Estimates for ideal, clean interfaces

Pd4Se(001) [P-421c] grown on CsPbF3(100) [Pm-3m]
functional: surrogate r²SCAN+rVV10
remark: this method failed a lab check: work of separation
work of interfacial separation: 0.9 J m-2

TiC(100) [Fm-3m] grown on InTe(110) [Fm-3m]
functional: surrogate r²SCAN+rVV10
work of interfacial separation: 0.7 J m-2

Mo3B2(201) [P4/mbm] grown on CdSe(110) [F-43m]
functional: surrogate r²SCAN+rVV10
remark: this method failed a lab check: work of separation
work of interfacial separation: 1.8 J m-2

RbDyO2(0001) [R-3m] grown on V2O5(001) [P21/m]
functional: surrogate r²SCAN+rVV10
work of interfacial separation: 0.8 J m-2

Pm-3m CuAu3(100) on Fm-3m HoS(100)
functional: surrogate r²SCAN+rVV10
work of interfacial separation: 2 J m-2

Rh(001) on Pd2Si(0001) (Fe2P structure)
functional: surrogate r²SCAN+rVV10
remark: this method has passed no lab check, and failed one on pairs that react
work of separation (WoS): 3.7 J m-2

ZnTe(100) [F-43m] grown on YCuO2(11-22) [P63/mmc]
functional: surrogate r²SCAN+rVV10
work of interfacial separation: 0.9 J m-2

GaSe(0001) [P-6m2] grown on HfSiO4(101) [I41/amd]
functional: surrogate r²SCAN+rVV10
work of interfacial separation: 0.5 J m-2

Fe(110)/YB-terminated YB2(11−21) interface
functional: surrogate r²SCAN+rVV10
remark: this method has passed no lab check, and failed one on pairs that react
work of separation (WoS): 4.1 J m-2

GaAs(110) [F-43m] grown on GaP(100) [F-43m]
functional: surrogate r²SCAN+rVV10
work of interfacial separation: 0.8 J m-2

TiN(100) [Fm-3m] grown on ScB12(110) [Fm-3m]
functional: surrogate r²SCAN+rVV10
work of interfacial separation: 2.3 J m-2

TiO(001) [C2/m] grown on Zr5Si3(10-11) [P63/mcm]
functional: surrogate r²SCAN+rVV10
work of interfacial separation: 3.1 J m-2

CuAl2(101) [I4/mcm] grown on PaN(111) [Fm-3m]
functional: surrogate r²SCAN+rVV10
work of interfacial separation: 3.1 J m-2

Bi3Se4(0001) [R-3m] grown on NiMnSb(111) [F-43m]
functional: surrogate r²SCAN+rVV10
work of interfacial separation: 2 J m-2

Ta2Se(001) [P4/nmm] grown on Pt2Si(112) [I4/mmm]
functional: surrogate r²SCAN+rVV10
work of interfacial separation: 0.8 J m-2

AlF3(0001) [R-3c] grown on NaBiO3(0001) [R-3]
functional: surrogate r²SCAN+rVV10
work of interfacial separation: 0.4 J m-2

Sr3SnO(100) [Pm-3m] grown on VN(100) [Fm-3m]
functional: surrogate r²SCAN+rVV10
work of interfacial separation: 1.2 J m-2

TiSi2(001) [Cmcm] grown on CuI(10-10) [P63mc]
functional: surrogate r²SCAN+rVV10
remark: this method failed a lab check: work of separation
work of interfacial separation: 1.1 J m-2

SrNb4O6(001) [P4/mmm] grown on Ag2BaS2(10-11) [P-3m1]
functional: surrogate r²SCAN+rVV10
remark: this method failed a lab check: work of separation
work of interfacial separation: 1.2 J m-2

Ca3Ti2O7(100) [Cmc21] grown on BaI2(100) [Pnma]
functional: surrogate r²SCAN+rVV10
work of interfacial separation: 0.3 J m-2

LiC(011) [Immm] grown on DyNiSb(100) [F-43m]
functional: surrogate r²SCAN+rVV10
work of interfacial separation: 1.1 J m-2

CoAl(110) on TiO2(001) (anatase structure)
functional: surrogate r²SCAN+rVV10
remark: this method failed a lab check: a work of adhesion's change between two substrates
work of separation (WoS): 1.4 J m-2

Fd-3m TiW(111) [bcc (111)] on Pnnm InS(101)
functional: surrogate r²SCAN+rVV10
remark: this method failed a lab check: work of separation
work of interfacial separation: 3 J m-2

Im-3m Mo(110) on Pm-3m TmAu(100)
functional: surrogate r²SCAN+rVV10
work of interfacial separation: 3.4 J m-2